Compound; Theory; Remark; Result
In0.125Al0.4375Ga0.4375N/AlN on GaN(10−10); ML-HSE06 with spin–orbit coupling; this method failed a lab check; hole barrier from In₀.₁₂₅Al₀.₄₃₇₅Ga₀.₄₃₇₅N into AlN 0.45 eV
In₀.₆₂₅Al₀.₃₇₅P/Cd₀.₁₂₅Mg₀.₈₇₅S₀.₉₃₇₅Se₀.₀₆₂₅ interface grown on GaAs(001); ML-HSE06 with spin–orbit coupling; this method failed a lab check; hole barrier from In₀.₆₂₅Al₀.₃₇₅P into Cd₀.₁₂₅Mg₀.₈₇₅S₀.₉₃₇₅Se₀.₀₆₂₅ 1.69 eV
Al₀.₇₅Ga₀.₂₅Sb/InAs₀.₃₁₂₅P₀.₆₈₇₅ interface grown on In₀.₁₈₇₅Al₀.₈₁₂₅As₀.₁₈₇₅Sb₀.₈₁₂₅(001); ML-HSE06 with spin–orbit coupling; this method failed a lab check; hole barrier from Al₀.₇₅Ga₀.₂₅Sb into InAs₀.₃₁₂₅P₀.₆₈₇₅ 0.39 eV
Al0.875Ga0.125Sb/In0.8125Ga0.1875As0.8125P0.1875 on MgS0.3125Te0.6875(001); ML-HSE06 with spin–orbit coupling; this method failed a lab check; hole barrier from Al₀.₈₇₅Ga₀.₁₂₅Sb into In₀.₈₁₂₅Ga₀.₁₈₇₅As₀.₈₁₂₅P₀.₁₈₇₅ 0.18 eV
Hg₀.₀₆₂₅Zn₀.₉₃₇₅Te/Cd₀.₈₇₅Mg₀.₁₂₅S₀.₄₃₇₅Se₀.₅₆₂₅ interface grown on GaAs₀.₆₂₅Sb₀.₃₇₅(110); ML-HSE06 with spin–orbit coupling; this method failed a lab check; hole barrier from Hg₀.₀₆₂₅Zn₀.₉₃₇₅Te into Cd₀.₈₇₅Mg₀.₁₂₅S₀.₄₃₇₅Se₀.₅₆₂₅ 1.33 eV
In0.8125Ga0.1875As/AlP0.125Sb0.875 on InP(001); ML-HSE06 with spin–orbit coupling; this method failed a lab check; hole barrier from In₀.₈₁₂₅Ga₀.₁₈₇₅As into AlP₀.₁₂₅Sb₀.₈₇₅ -0.25 eV
AlAs0.0625P0.9375/Si0.96875Sn0.03125 on Ge(110); ML-HSE06 with spin–orbit coupling; this method failed a lab check; hole barrier from AlAs₀.₀₆₂₅P₀.₉₃₇₅ into Si₀.₉₆₈₇₅Sn₀.₀₃₁₂₅ -0.86 eV
Si0.96875Ge0.03125/Si0.125Ge0.875 on Si0.75Ge0.25(001); ML-HSE06 with spin–orbit coupling; this method failed a lab check; hole barrier from Si₀.₉₆₈₇₅Ge₀.₀₃₁₂₅ into Si₀.₁₂₅Ge₀.₈₇₅ -0.78 eV
Hg₀.₅Cd₀.₅S/In₀.₄₃₇₅Al₀.₃₇₅Ga₀.₁₈₇₅As interface grown on Hg₀.₅Cd₀.₅S(001); ML-HSE06 with spin–orbit coupling; this method failed a lab check; hole barrier from Hg₀.₅Cd₀.₅S into In₀.₄₃₇₅Al₀.₃₇₅Ga₀.₁₈₇₅As -0.74 eV
In0.125Ga0.875As/Al0.1875Ga0.8125As0.1875P0.375Sb0.4375 on InP(001); ML-HSE06 with spin–orbit coupling; this method failed a lab check; hole barrier from In₀.₁₂₅Ga₀.₈₇₅As into Al₀.₁₈₇₅Ga₀.₈₁₂₅As₀.₁₈₇₅P₀.₃₇₅Sb₀.₄₃₇₅ -0.08 eV
ZnTe/In₀.₄₃₇₅Al₀.₅₆₂₅As interface grown on GaSb(001); ML-HSE06 with spin–orbit coupling; this method failed a lab check; hole barrier from ZnTe into In₀.₄₃₇₅Al₀.₅₆₂₅As 0.04 eV
InP/AlAs₀.₅₆₂₅Sb₀.₄₃₇₅ interface grown on GaSb(001); ML-HSE06 with spin–orbit coupling; this method failed a lab check; hole barrier from InP into AlAs₀.₅₆₂₅Sb₀.₄₃₇₅ -0.27 eV